{"compound": "NiIrP", "space_group": "F-43m", "method": "ML-r2SCAN", "absorption of a small sphere in water (700 to 1350 nm) [μm²/μm³]": 5.08}